* hexagonal V2AlC(0001)/cubic RbCaF3(100) contact: ML-r²SCAN+rVV10 with HSE06 band edges (remark: this method failed a lab check) electron barrier 1.84 eV
* interface of PbGeO3 with PbTiO3, pseudomorphic on ScInO3(001): an ML model of a dielectric-dependent hybrid with spin–orbit coupling (remark: this method failed a lab check) hole barrier from the first layer into the second -0.30 eV
* amorphous Hf0.6Mg0.4O1.6 on monolayer MoTe2: ML-r²SCAN with hybrid band edges (remark: a learned potential made the glass; this method failed a lab check) electron barrier 2.35 eV
* interface of BaHf0.5Ge0.5O3 with LaSc0.5Lu0.5O3, pseudomorphic on SrTiO3(001): an ML model of a dielectric-dependent hybrid with spin–orbit coupling (remark: this method failed a lab check) hole barrier from the first layer into the second -0.79 eV
* AlC3NS2I5 (P-1): ML-r²SCAN+rVV10 electron effective mass 3.7 electron masses
* Al3Sc(111)/rhombohedral perovskite-structured LaAlO3(10−14) interface: ML-r²SCAN+rVV10 (remark: this method failed a lab check) work of separation 1.27 J/m²
* TiRu on InGaAs2(001): ML-r²SCAN with HSE06 band edges (remark: this method failed a lab check) electron barrier -0.10 eV
* rhombohedral Ca2Pt3O8(0001) covered by hexagonal Zr3Al3C5(0001): ML-r²SCAN+rVV10 (remark: this method failed a lab check) work of separation 4.29 J/m²
* In0.1875Al0.0625Ga0.75Sb/In0.375Al0.625Sb on In0.375Al0.625Sb(001): ML-HSE06 with spin–orbit coupling (remark: this method failed a lab check) electron barrier from the first layer into the second 0.69 eV
* Na3Ce3CrO8 (#166): ML-HSE06 hybrid DFT formation energy -2.76 eV per atom
* monoclinic BiScO3(010) covered by tetragonal TiAl3(101): ML-r²SCAN+rVV10 (remark: this method failed a lab check) work of separation 2.89 J/m²
* amorphous AsSeS (atomic ratio As:Se:S = 21:63:16): ML-r²SCAN+D3 (remark: a learned potential made the glass) predicted gap without tail states 1.71 eV